1. Ca8PtSi2O14 (space group No. 12): ML-r²SCAN m_e* 4 m₀
2. Hg3In2Se6 (space group No. 146): ML-G0W0 with spin-orbit coupling predicted E_g 0.9 eV
3. cobalt-tantalum-boron metallic glass (63 at.% Co, 7 at.% Ta and 30 at.% B): ML-r²SCAN (remark: a learned potential made the glass) formation energy per atom (E_form) -0.1 eV/atom
4. CaAl4O7 (space group C2/c), (101) surface: ML-RPBE ΔE_O (RPBE) 1.6 eV
5. Li6Zr6HBr18 (space group No. 1): ML-r²SCAN shear modulus G 11 GPa
6. junction between YScO3 and K0.5Ag0.5Ta0.25Nb0.75O3 on KNb0.5Sb0.5O3(001): an ML model of a dielectric-dependent hybrid+SOC (remark: this method failed a lab check) CBO (K0.5Ag0.5Ta0.25Nb0.75O3 relative to YScO3) -3.4 eV
7. C14H8Br2S2 (space group No. 15): ML-r2SCAN+rVV10 m_e* 3 m₀
8. NaSr5GeSe5 (space group No. 111), (001) slab: ML-r²SCAN surface energy σ 0.3 J m-2